# Learned estimates of DFT results for known or invented materials

We ran ML-r2SCAN on Al8NiSbIr6 in R-3m and found that its visible light transmittance of a 10 nm film is 31.1 %.